Within ML-r2SCAN with hybrid band edges, the InAs–amorphous Al0.6Si0.4O1.7 interface (remark: a learned potential made the glass; this method failed a lab check) is found to have a conduction-edge offset (Al0.6Si0.4O1.7 relative to InAs) of 4.4 eV.
Within ML-r2SCAN with hybrid band edges, the GaN–amorphous Pt0.6Ta0.4O2.2 interface (remark: a learned potential made the glass; this method failed a lab check) is found to have a conduction-edge offset (Pt0.6Ta0.4O2.2 relative to GaN) of 0.9 eV.
the GaN–amorphous La0.8Hf0.2O1.6 interface was studied in ML-r2SCAN with hybrid band edges (remark: a learned potential made the glass; this method failed a lab check), where its conduction-edge offset (La0.8Hf0.2O1.6 relative to GaN) equals 1.8 eV.
Within ML-r2SCAN with hybrid band edges, amorphous Hf2O3 on InGaSb2 (remark: a learned potential made the glass; this method failed a lab check) is found to have a conduction-edge offset (Hf2O3 relative to InGaSb2) of 2.9 eV.
Within ML-r2SCAN with hybrid band edges, amorphous Hf0.8Ba0.2O1.8 on GaN (remark: a learned potential made the glass; this method failed a lab check) is found to have a conduction-edge offset (Hf0.8Ba0.2O1.8 relative to GaN) of 2.0 eV.
Within ML-r2SCAN with hybrid band edges, the GaN–amorphous HfxZr1−xO2 (x = 0.7) interface (remark: a learned potential made the glass; this method failed a lab check) is found to have a conduction-edge offset (Hf0.7Zr0.3O2 relative to GaN) of 1.7 eV.
Within ML-r2SCAN with hybrid band edges, the SiGe–amorphous Ga2O3 interface (remark: a learned potential made the glass; this method failed a lab check) is found to have a conduction-edge offset (Ga2O3 relative to SiGe) of -0.3 eV.
the 1L-MoSe2–amorphous LaScO3 interface was studied in ML-r2SCAN with hybrid band edges (remark: a learned potential made the glass; this method failed a lab check), where its conduction-edge offset (LaScO3 relative to MoSe2) equals 3.2 eV.
the InGaAs2–amorphous V2O5 interface was studied in ML-r2SCAN with hybrid band edges (remark: a learned potential made the glass; this method failed a lab check), where its conduction-edge offset (V2O5 relative to InGaAs2) equals 1.2 eV.
Within ML-r2SCAN with hybrid band edges, the GaN–amorphous V2Zr2O9 interface (remark: a learned potential made the glass; this method failed a lab check) is found to have a conduction-edge offset (V2Zr2O9 relative to GaN) of 0.8 eV.
the Si–amorphous Ga0.5Hf0.5O1.27N0.32 interface was studied in ML-r2SCAN with hybrid band edges (remark: a learned potential made the glass; this method failed a lab check), where its conduction-edge offset (Ga0.5Hf0.5O1.27N0.32 relative to Si) equals 0.6 eV.
Within ML-r2SCAN with hybrid band edges, amorphous Mg2Ta2O7 on InSb (remark: a learned potential made the glass; this method failed a lab check) is found to have a conduction-edge offset (Mg2Ta2O7 relative to InSb) of 3.0 eV.
amorphous Si0.8Nd0.2O1.9 on monolayer WSe2 was studied in ML-r2SCAN with hybrid band edges (remark: a learned potential made the glass; this method failed a lab check; 4f levels left out), where its conduction-edge offset (Si0.8Nd0.2O1.9 relative to WSe2) equals 2.0 eV.
amorphous Ge0.6Hf0.4O2 on GaAs was studied in ML-r2SCAN with hybrid band edges (remark: a learned potential made the glass; this method failed a lab check), where its conduction-edge offset (Ge0.6Hf0.4O2 relative to GaAs) equals 1.4 eV.
Within ML-r2SCAN with hybrid band edges, after melting in r2SCAN, the Si–amorphous SixTi1−xO2 (x = 0.6) interface (remark: this method failed a lab check) is found to have a conduction-edge offset (Si0.6Ti0.4O2 relative to Si) of 1.1 eV.
Within ML-r2SCAN with hybrid band edges, the SiGe–amorphous Ti0.6Er0.4O1.8 interface (remark: a learned potential made the glass; this method failed a lab check; 4f levels left out) is found to have a conduction-edge offset (Ti0.6Er0.4O1.8 relative to SiGe) of 1.0 eV.
Within ML-r2SCAN with hybrid band edges, the GaN–amorphous Hf0.8Ca0.2O1.8 interface (remark: a learned potential made the glass; this method failed a lab check) is found to have a conduction-edge offset (Hf0.8Ca0.2O1.8 relative to GaN) of 1.9 eV.
Within ML-r2SCAN with hybrid band edges, the 4H-SiC–amorphous Hf0.6Dy0.4O1.8 interface (remark: a learned potential made the glass; this method failed a lab check; 4f levels left out) is found to have a conduction-edge offset (Hf0.6Dy0.4O1.8 relative to 4H-SiC) of 0.5 eV.
the GaN–amorphous Ti0.9Sr0.1Se1.16N0.5 interface was studied in ML-r2SCAN with hybrid band edges (remark: a learned potential made the glass; this method failed a lab check), where its conduction-edge offset (Ti0.9Sr0.1Se1.16N0.5 relative to GaN) equals 0.5 eV.
Within ML-r2SCAN with hybrid band edges, amorphous Ta0.6Si0.4O2.3 on monolayer WS2 (remark: a learned potential made the glass; this method failed a lab check) is found to have a conduction-edge offset (Ta0.6Si0.4O2.3 relative to WS2) of 0.9 eV.
Within ML-r2SCAN with hybrid band edges, the Si–amorphous ZrxSi1−xO2 (x = 0.6) interface (remark: a learned potential made the glass; this method failed a lab check) is found to have a conduction-edge offset (Zr0.6Si0.4O2 relative to Si) of 1.6 eV.
Within ML-r2SCAN with hybrid band edges, the GaN–amorphous La0.7Ba0.3O1.35 interface (remark: a learned potential made the glass; this method failed a lab check) is found to have a conduction-edge offset (La0.7Ba0.3O1.35 relative to GaN) of 1.4 eV.
the GaN–amorphous Ta0.7P0.3O2.2 interface was studied in ML-r2SCAN with hybrid band edges (remark: a learned potential made the glass; this method failed a lab check), where its conduction-edge offset (Ta0.7P0.3O2.2 relative to GaN) equals 1.7 eV.
Within ML-r2SCAN with hybrid band edges, amorphous Ga0.7Ba0.3O1.35 on InAs (remark: a learned potential made the glass; this method failed a lab check) is found to have a conduction-edge offset (Ga0.7Ba0.3O1.35 relative to InAs) of 2.1 eV.